## NaAg$_{3}$Ge$_{2}$O$_{6}$ in No. 193
ML-DFT (r2SCAN) results
m$_{e}$*: 0.39 m₀

## MnP-type nickel monosilicide (210)/iridium(001) interface
ML-r2SCAN+rVV10 results
remark: this method failed a lab check
work of separation: 4.73 J/m²

## 1L-MoTe$_{2}$ in contact with silver(110)
ML-r2SCAN+rVV10 results
work of separation without relaxation: 0.80 J/m²

## Y$_{2}$CrIn$_{3}$Cu$_{2}$Pd$_{2}$Au$_{4}$ in No. 99
ML-DFT (r2SCAN) results
unscreened plasma frequency: 4.47 eV

## ScAl$_{6}$Mo$_{5}$Ir$_{3}$ in No. 6
ML-DFT (r2SCAN) results
modulus of rigidity: 96 GPa

## Sr2PdZn in R3m, (0001) surface
ML-DFT (r2SCAN) results
E$_{ads}$ of CO (r2SCAN): -0.82 eV

## amorphous Sb35Ga11Ge7Te28Se19
ML-r2SCAN+D3 results
remark: a learned potential made the glass
ΔE$_{form}$: -0.13 eV atom⁻¹

## CeYTeH$_{2}$Se in No. 20
ML-r2SCAN+rVV10 results
B$_{0}$: 68 GPa

## Sc9CrIn2Pd6O4 in Amm2
ML-DFT (r2SCAN) results
unscreened plasma frequency: 2.33 eV

## HfC$_{7}$N$_{8}$ in No. 225, N vacancy diffusion, path: the easiest
ML-r2SCAN on a learned potential's paths results
E$_{mig}$: 1.13 eV

## Gd9V4Pt3 in P212121, (010) surface
ML-DFT (r2SCAN) results
electron work function: 2.96 eV

## ErSc4Ag in F-43m
ML-DFT (r2SCAN) results
B$_{0}$: 59 GPa

## titanium dioxide (100) [P4$_{2}$/mnm]/cubic scandium fluoride (100)
ML-r2SCAN+rVV10 with HSE06 band edges results
VBO (TiO$_{2}$ relative to ScF$_{3}$): 2.98 eV

## Co$_{15}$Ni$_{4}$Ir$_{15}$Pd$_{2}$ in No. 63
ML-DFT (r2SCAN) results
B$_{0}$: 260 GPa

## Ca$_{8}$InGa$_{2}$ in No. 12
ML-DFT (r2SCAN) results
modulus of rigidity: 18.3 GPa

## interface of β-Ga$_{1.75}$In$_{0.25}$O$_{3}$ with β-AlGa$_{0.5}$In$_{0.5}$O$_{3}$ grown on β-Al$_{0.75}$Ga$_{1.25}$O$_{3}$(010)
an ML model of a dielectric-dependent hybrid + spin-orbit coupling results
remark: this method failed a lab check
CBO (β-AlIn$_{0.5}$Ga$_{0.5}$O$_{3}$ relative to β-In$_{0.25}$Ga$_{1.75}$O$_{3}$): 0.24 eV